ML-r²SCAN predicts that rhombohedral AcH$_{24}$Ir$_{3}$Lu$_{3}$Rh (R-3m, no. 166) has a m$_{e}$* of 0.94 m_e.
ML-r2SCAN+rVV10 predicts that orthorhombic Al$_{2}$EuSe$_{4}$ (Cccm, no. 66) has a m$_{e}$* of 0.57 m_e.